Machine-learning estimates, not calculations

film of Mo5Si3(100) on TiAl3(101) by surrogate r2SCAN+rVV10 → work of separation 3.95 J/m²
film of InGaSb2(100) [zincblende (110)] on CdF2(110) by surrogate r2SCAN+rVV10 → work of separation 0.63 J/m²
film of SiO2(001) (I-42d) on RbAlF4(001) by surrogate r2SCAN+rVV10 → work of separation 1.04 J/m²
film of Rh(111) on ScAuSn(100) by surrogate r2SCAN+rVV10 (remark: this method failed a lab check: work of separation) → work of separation 3.61 J/m²
film of Ta5Si3(211) on V(110) by surrogate r2SCAN+rVV10 → work of separation 4.52 J/m²
film of In(001) on NbSe3(001) by surrogate r2SCAN+rVV10 → work of separation 0.63 J/m²
film of Cu2ZnSiTe4(110) on LiAlSi(110) by surrogate r2SCAN+rVV10 → work of separation 0.89 J/m²
film of hexagonal Si3N4(10-10) on SrCN2(01-12) by surrogate r2SCAN+rVV10 → work of separation 1.46 J/m²
film of cubic HfO2(111) on RbYS2(10-14) by surrogate r2SCAN+rVV10 → work of separation 0.83 J/m²
film of Cu3Au(100) on Fe2B(211) by surrogate r2SCAN+rVV10 → work of separation 3.68 J/m²
film of Sc2C(0001) on ZrNi3(10-10) by surrogate r2SCAN+rVV10 → work of separation 3.73 J/m²
P-6m2 MoC(10-10) on Fm-3m NbC(100) by surrogate r2SCAN+rVV10 → work of separation 2.86 J/m²
film of Pt3Sn(111) on monoclinic tungsten trioxide-structured WO3(010) by surrogate r2SCAN+rVV10 (remark: this method failed a lab check: a work of adhesion's change between two substrates) → work of separation 0.56 J/m²
film of PtSi(100) on NdCd(110) by surrogate r2SCAN+rVV10 → work of separation 2.79 J/m²
R-3m TlBiS2(10-14) on P4/nmm SrHBr(001) by surrogate r2SCAN+rVV10 → work of separation 0.44 J/m²
film of Nb3Au(100) on Cu2CdGeSe4(001) by surrogate r2SCAN+rVV10 (remark: this method failed a lab check: work of separation) → work of separation 2.42 J/m²